ML-r²SCAN+rVV10 gives Si-B-Al-O glass (cation ratio Si:B:Al = 61:27:12) (remark: a learned potential made the glass) a formation energy per atom (E$_{form}$) of -2.9 eV atom⁻¹.
ML-r²SCAN+rVV10 gives amorphous Sb15In85 (remark: a learned potential made the glass) a formation energy per atom (E$_{form}$) of 0.0 eV atom⁻¹.
ML-r²SCAN+rVV10 predicts that In-Si-Ge-O glass (cation ratio In:Si:Ge = 37:32:31) (remark: a learned potential made the glass) has a formation energy per atom (E$_{form}$) of -2.1 eV atom⁻¹.
ML-r²SCAN+rVV10 gives amorphous Zr62Ti23Hf10Nb5 oxide (remark: a learned potential made the glass) a formation energy per atom (E$_{form}$) of -3.6 eV atom⁻¹.
ML-r2SCAN meta-GGA predicts that iron-gallium-zirconium glass (67 at.% Fe, 25 at.% Ga and 8 at.% Zr) (remark: a learned potential made the glass) has a formation energy per atom (E$_{form}$) of 0.0 eV atom⁻¹.
ML-r²SCAN+rVV10 predicts that Sc-doped HfO$_2$ glass (18 cation % Sc) (remark: a learned potential made the glass) has a formation energy per atom (E$_{form}$) of -3.8 eV atom⁻¹.
ML-r²SCAN+rVV10 gives Y/Si-doped HfO$_2$ glass (9 cation % Y and 7 cation % Si) (remark: a learned potential made the glass) a formation energy per atom (E$_{form}$) of -3.7 eV atom⁻¹.
ML-r²SCAN+rVV10 gives Ge/Zn/Al-doped SiO$_2$ glass (7 cation % Ge, 4 cation % Zn and 4 cation % Al) (remark: a learned potential made the glass) a formation energy per atom (E$_{form}$) of -2.8 eV atom⁻¹.
ML-r²SCAN+rVV10 predicts that germanium-arsenic-antimony-tellurium glass (22 at.% Ge, 31 at.% As, 10 at.% Sb and 37 at.% Te) (remark: a learned potential made the glass) has a formation energy per atom (E$_{form}$) of 0.1 eV atom⁻¹.
ML-r²SCAN+rVV10 gives amorphous B38Cr37La20Sc5 oxide (remark: a learned potential made the glass) a formation energy per atom (E$_{form}$) of -2.7 eV atom⁻¹.
ML-r²SCAN+rVV10 predicts that Bi-Te-Zr-O glass (cation ratio Bi:Te:Zr = 51:25:24) (remark: a learned potential made the glass) has a formation energy per atom (E$_{form}$) of -1.9 eV atom⁻¹.
ML-r2SCAN meta-GGA predicts that amorphous Mo53P27Co10Sb10 (remark: a learned potential made the glass) has a formation energy per atom (E$_{form}$) of -0.1 eV atom⁻¹.